Estimates for ideal, clean interfaces

P63/mmc Nb2GaC(0001) on Pnma BaCO3(100) by ML-estimated r2SCAN+rVV10 (remark: this method failed a lab check: work of separation) -> interface separation energy 1.5 J/m²
PrMg (110) with a Rh (100) overlayer by ML-estimated r2SCAN+rVV10 -> interface separation energy 4.19 J/m²
K<sub>3</sub>OI (100) with a SrHg (100) overlayer by ML-estimated r2SCAN+rVV10 (remark: this method failed a lab check: work of separation) -> interface separation energy 0.73 J/m²
Rb<sub>2</sub>Te (110) with a RuAl (110) overlayer by ML-estimated r2SCAN+rVV10 (remark: this method failed a lab check: work of separation) -> interface separation energy 0.86 J/m²
AgCoO<sub>2</sub> (10-10) with a FeCo (110) overlayer by ML-estimated r2SCAN+rVV10 (remark: this method failed a lab check: work of separation) -> interface separation energy 2.37 J/m²
zinc-blende BN (110) with a TlF (100) overlayer by ML-estimated r2SCAN+rVV10 -> interface separation energy 0.39 J/m²
HgCdO<sub>2</sub> (11-1) with a Rh (111) overlayer by ML-estimated r2SCAN+rVV10 (remark: this method failed a lab check: work of separation) -> interface separation energy 1.72 J/m²
Cr<sub>2</sub>AlC (0001) with a Ti<sub>6</sub>Ge<sub>5</sub> (110) overlayer by ML-estimated r2SCAN+rVV10 -> interface separation energy 4.69 J/m²